Output of a DFT surrogate for possibly hypothetical materials:

ML-r2SCAN+U shifted to the HSE06 gap gives Bi₂GeO₆Zn in P2₁/c a Δn(589 nm) of 0.049.
ML-r2SCAN+rVV10 shifted to the HSE06 gap predicts that BaSrLi2ThSe5 in P-1 has a Δn(589 nm) of 0.090.
ML-r2SCAN shifted to the HSE06 gap + SOC gives BiBr₁₅Rb₆Sc₂ in P2/m a Δn(589 nm) of 0.0229.
ML-r2SCAN+rVV10 shifted to the HSE06 gap gives RbTl3Hg4H2Br4Cl6 in C2/c a Δn(589 nm) of 0.151.
ML-r2SCAN shifted to the HSE06 gap gives C₇H₉FO₂ in C2/c a Δn(589 nm) of 0.195.
ML-r2SCAN+rVV10 shifted to the HSE06 gap gives Sr3BiP in P21/c a Δn(589 nm) of 0.31.
ML-r2SCAN shifted to the HSE06 gap predicts that CoGaN₂O₂Zn₂ in C2/c has a Δn(589 nm) of 0.54.
ML-r2SCAN shifted to the HSE06 gap gives Sr2Ga2Sn2O9 in Pbcn a Δn(589 nm) of 0.0244.